crystal	theory	remark	estimated Tauc band gap [eV]
a-Ti₀.₆₇Ga₀.₃₃Ox	ML-r2SCAN with HSE06's shift	a learned potential made the glass; this method failed a lab check	4.13
amorphous In40Si32Sn28 oxide	ML-r2SCAN with HSE06's shift	a learned potential made the glass; this method failed a lab check	3.02